Estimated by a model fitted to DFT

At the ML-estimated r2SCAN+rVV10 level, I41md TaAs(101) on P-3m1 PtSe2(0001) shows a work of separation of 1.03 J/m².